Estimates, from a fitted model

For each compound: ML-estimated fundamental gap [eV]; ML-estimated melting point [K]
ScRhS₃ 0.98, 1500
Rb₂Nb₁₅O₃₂ 0.55, 1900
SrGa2SiS6 3.64, 1300
Nd₀.₁Ce₀.₉BS₃ 2.28, 1500
SiBiS₃ 1.33, 1000
Zr₀.₄₉Hf₀.₅₁TiSe₄ 0.27, 1400
V₆Cu₇WO₂₅ 2.07, 1300
Zn₀.₉₉K₀.₀₁Sb₀.₀₁Te₀.₉₉ 2.18, 1500
Sb2SO6 4.43, 740
SrHgGe₀.₉₇Si₀.₀₃Se₄ 2.36, 1100
Li₂BaSiS₄ 4.22, 1500
Sr₁.₈₃Ca₀.₁₇NiWO₆ 3.16, 2200
MgNb₀.₂Sb₁.₈O₆ 3.92, 1700
BaLi2SnTe4 1.14, 1100
Zn₀.₈₉Hg₀.₁₁Se 1.92, 1500
ScBaAgS₃ 2.24, 1500
Rb₃SmGeAs₂Se₉ 1.68, 910
KBePS₄ 3.79, 990
triclinic KMnO(VO₄) [P1̄] 1.19, 1300
Cs₂La₀.₇₅Nd₁.₂₅Ti₃S₁₀ 1.20, 1400
ScZn₃AsO₈ 4.17, 1600
Y₁.₂Sc₀.₈CdS₄ 2.39, 1700
Ge₀.₁Pb₀.₉Se₀.₉₂S₀.₀₈ 0.29, 1200
K0.25Rb0.75InS2 3.09, 1200
AlSb0.19As0.81 1.78, 1700
cubic Cs₂SnBr₀.₁Cl₅.₉ [Fm3̄m] 4.55, 790
trigonal SrCa₂N₁.₉₂P₀.₀₈ [P3̄m1] 2.15, 1600
YCoTeO6 2.43, 1700
orthorhombic FeCu₃S₄ [Pmn2₁] 0.62, 1100
monoclinic Mo₇.₅₂Re₀.₄₈O₂₃ [P2/c] 1.67, 1200
K2HC5O4 3.30, 700
Sr₂Cr₂S₃O₂ 1.55, 1700